Machine-learning estimates:

When the interface of Na0.5K0.5TaO3 with NaNbO3 grown on AgNbO3(001) is calculated with an ML model of a dielectric-dependent hybrid + spin-orbit coupling (remark: this method failed a lab check), the hole barrier from the first layer into the second is -0.10 eV. We ran ML-DFT (LDA) on Zr3As2Se4 in Immm and found that its bulk modulus is 100 GPa.